Estimates, from a fitted model

ML-estimated energy gap [eV]:
Ba4P12Yb 1.0
PrFe3.9Co0.1P12 0.19
GdRbS3 2.3
RbH3O2 6.0
Cs2Ge3O8Pb 4.0
Bi2Cl4O13 4.8
Cs3In0.9Bi1.1Cl9 3.3
CuSO3 3.2
O8ReW2 1.3
Bi0.92Sb0.08TeI 0.52
thallium magnesium chloride (TlMgCl3) 5.1
NaErTe2 2.2
GeLaO4Rb 5.5
CdLiPS4 3.3
lithium zinc silicate (Li2ZnSiO4) 6.1
Sr0.1Pb0.9Se 0.43
BiBr2CuS 1.1
Rh2S5Sn (P2/m, #10) 1.0
Al1.7Bi0.3Te3 1.2
Ga0.96In0.04N (P63mc, #186) 3.1
K5GaHgAsI7 2.2
CsSe2Tb 2.9
Ca2ClH3 3.4
sodium hafnate (Na2HfO3) 5.8